Surrogate-model predictions

formula	theory	remark	result
fcc Th(100) on a monoclinic Ca3V2O8(11-2) substrate	ML-r²SCAN+rVV10	this method failed a lab check: work of separation	work of interfacial separation 1.78 J/m2
P63/mmc Co(0001) on P63/mcm Ti5Si3(0001)	ML-r²SCAN+rVV10	-	work of interfacial separation 4.35 J/m2
tetragonal Sn(110) on an orthorhombic LaRh(010) substrate	ML-r²SCAN+rVV10	-	work of interfacial separation 2.06 J/m2
orthorhombic Si2CN4(100) on a tetragonal Cu2HgSiTe4(110) substrate	ML-r²SCAN+rVV10	-	work of interfacial separation 0.76 J/m2
γ′-Cu3Al(001) on an AlB2-type YSi2(10-11) substrate	ML-r²SCAN+rVV10	-	work of interfacial separation 2.26 J/m2
Fm-3m CsF(100) on Fm-3m KBr(100)	ML-r²SCAN+rVV10	-	work of interfacial separation 0.2 J/m2
hexagonal Nb3Se4(10-10) on a cubic LaH2(111) substrate	ML-r²SCAN+rVV10	-	work of interfacial separation 1.39 J/m2
orthorhombic Nb2C(201) on a monoclinic TaSb2(10-1) substrate	ML-r²SCAN+rVV10	-	work of interfacial separation 2.21 J/m2
orthorhombic Pd3S(001) on a hexagonal MoSe2(0001) substrate	ML-r²SCAN+rVV10	this method failed a lab check: work of separation	work of interfacial separation 1.04 J/m2
Pnma TiB(001) on P-62m NaO(10-10)	ML-r²SCAN+rVV10	this method failed a lab check: work of separation	work of interfacial separation 4.85 J/m2
V-terminated cubic perovskite-structured SrVO3(001) with an Al3Sc(111) overlayer	ML-r²SCAN+rVV10	this method has passed no lab check, and failed one on pairs that react	work of separation (WoS) 1.94 J/m2
cubic SrTl(110) on a B2 YAg(110) substrate	ML-r²SCAN+rVV10	-	work of interfacial separation 1.53 J/m2
cubic SrPd2(110) on a rhombohedral KYS2(10-14) substrate	ML-r²SCAN+rVV10	this method failed a lab check: work of separation	work of interfacial separation 1.22 J/m2
fcc Cu(111) on an orthorhombic InI(010) substrate	ML-r²SCAN+rVV10	this method failed a lab check: work of separation	work of interfacial separation 0.98 J/m2
hexagonal Sr(0001) on a cubic Li2Se(111) substrate	ML-r²SCAN+rVV10	this method failed a lab check: work of separation	work of interfacial separation 0.58 J/m2
fcc Al(111) on a monoclinic HgCdO2(11-1) substrate	ML-r²SCAN+rVV10	this method failed a lab check: work of separation	work of interfacial separation 2.6 J/m2
δ-NbN(100) on a monoclinic ZrSe3(101) substrate	ML-r²SCAN+rVV10	this method failed a lab check: work of separation	work of interfacial separation 1.16 J/m2
hexagonal Pt2Ge(10-10) on a tetragonal Mo5Si3(110) substrate	ML-r²SCAN+rVV10	-	work of interfacial separation 4.06 J/m2
Ga(010) on SrO(001) (rock salt structure)	ML-r²SCAN+rVV10	this method failed a lab check: a work of adhesion's change between two substrates	work of separation (WoS) 0.81 J/m2
cubic La(110) on a cubic ScB12(110) substrate	ML-r²SCAN+rVV10	-	work of interfacial separation 4.04 J/m2
Fd-3m YPt2(111) on Fm-3m Rh(100)	ML-r²SCAN+rVV10	-	work of interfacial separation 4.58 J/m2
tetragonal Pd4Se(100) on a cubic YMg(110) substrate	ML-r²SCAN+rVV10	-	work of interfacial separation 4.1 J/m2
hexagonal MoTe2(0001) on a cubic RbCaF3(100) substrate	ML-r²SCAN+rVV10	-	work of interfacial separation 0.24 J/m2
palmierite-type Ba3P2O8(0001) on a hexagonal perovskite Ba5Ta4O15(0001) substrate	ML-r²SCAN+rVV10	-	work of interfacial separation 1.4 J/m2